ML-r2SCAN meta-GGA predicts that a neutral Hf-site vacancy in HfSi (space group Pnma) (Hf-rich chemical potentials) has an E_f of 3.71 eV.
ML-r2SCAN meta-GGA predicts that a film of Lu on Si(110), with Sc segregation has an interfacial energy γ of -1.70 J/m2.
ML-r2SCAN meta-GGA gives Rh2Pd2Cu (space group C2/m) a heat of formation of 0.05 eV/atom.
ML-r2SCAN meta-GGA predicts that Sr2Pt4Sb3As (space group P3m1) has a predicted E_gap of 0.00 eV.